ML estimates for real and hypothetical materials (not calculations)

CuBe2AlS4 [Pc] by ML-r2SCANh -> static permittivity 7
RuSe2 [Pa-3] by ML-r²SCAN -> static permittivity 21
Li2Ga2SeS3 [C2] by ML-r²SCAN -> static permittivity 8
Cs2Te2 [P63/mmc] by ML-r2SCAN+rVV10 -> static permittivity 7
Cu2Hf3O8 [C2/m] by ML-r2SCAN and HSE06 -> static permittivity 18
LiURuO6 [P-31c] by ML-r²SCAN -> static permittivity 28
Ag4TlF7 [P-1] by ML-r²SCAN -> static permittivity 14
Cr2WO6 [P42/mnm] by ML-PBEsol+U -> static permittivity 19
ScRuSbO6 [P1] by ML-r²SCAN -> static permittivity 18
Cs3SCl [Pnma] by ML-r2SCANh -> static permittivity 7
Sr3Ir2H12 [P-3m1] by ML-r²SCAN -> static permittivity 10
Ca(BF4)2 [C2/m] by ML-r²SCAN -> static permittivity 4.4
Zn8Al15BO32 [R-3m] by ML-r²SCAN -> static permittivity 9
La3OPS2 [C2/m] by ML-r²SCAN -> static permittivity 19
Na2Y2CuNiW2S12 [P-1] by ML-r2SCAN+U and HSE06 -> static permittivity 11
TlGeSe3 [Pbca] by ML-r2SCAN and r2SCAN+rVV10 -> static permittivity 19
GdAlS3 [C2/c] by ML-r2SCAN and HSE06 -> static permittivity 13
BaCaMoF7 [Cmmm] by ML-r2SCAN+U and HSE06 -> static permittivity 8
ordered ZnTe0.5Se0.5 [Cm] by ML-r²SCAN -> static permittivity 10
Ga(SO4)F [C2/c] by ML-r²SCAN -> static permittivity 7
HfZr2O6 [Cm] by ML-r2SCAN+U and HSE06 -> static permittivity 23
TiSnF6 [P-1] by ML-PBEsol+U -> static permittivity 26
In2Sb3O6F9 [C2/c] by ML-r²SCAN -> static permittivity 8
BAsO4 [C2/m] by ML-r²SCAN -> static permittivity 7